Estimates, from a fitted model

For each compound: ML-estimated fundamental gap [eV]; ML-estimated room-temperature thermal conductivity [W/(cm K)]; ML-estimated polycrystalline Young's modulus [GPa]; ML-estimated bulk modulus K [gigapascals]; ML-estimated high-frequency permittivity
AsIrSe is 1.3 0.11 246 171 14.8
K0.992Yb0.011Lu1.085Gd0.03S2 is 3.9 0.030 78 51 4.61
PrLiS2 is 2.9 0.017 78 53 5.7
Ta2F9 is 5.7 0.023 56 25.1 2.39
trigonal CaBe2N0.3Sb1.7 (P-3m1, #164) is 0.59 0.056 86 60 10.7
In2TeS4 is 2.0 0.011 40.6 24.1 7.1
CaHo2Se4 is 2.3 0.019 67 59 6.2
B0.95O0.05 is 1.9 0.51 405 197 7.3
VAuO4 is 1.8 0.053 56 41.0 5.1
K2.9Rb0.1As is 0.9 0.009 16.8 15.1 6.1
tetragonal Sr2ZnSe2Cl2 (I4/mmm, #139) is 2.9 0.011 53 42.4 4.33
orthorhombic CsGeBi3O7 (Pna21, #33) is 3.1 0.008 67 49.3 4.45
Cs2SnS3 is 3.0 0.0076 17.3 15.7 3.71
K0.03Rb0.97LaS2 is 3.8 0.021 58 39.4 4.35
K2.85Rb0.15Sb is 1.1 0.009 17.0 14.0 5.9
FeSb1.8Ga0.2Te is 0.29 0.018 94 64 21.1